According to ML-r2SCAN meta-GGA, a neutral Sn vacancy in K4Cu14Sn8Se11S14 [Ima2] (Sn-rich) has a formation energy of 2.12 eV.

According to ML-r2SCAN meta-GGA, neutral V(Ta) in TaAsO4 [P-1, No. 2] (tantalum-rich environment) has a formation energy of 13.90 eV.

At the ML-DFT (PBEsol) level, neutral V(Ru) in Pa2RuRh3 [Fmmm, No. 69] (ruthenium-rich environment) shows a formation energy of 1.28 eV.

According to ML-r2SCAN meta-GGA, neutral V(Si) in LaYSi [I4/mmm, No. 139] (silicon-rich environment) has a formation energy of 2.72 eV.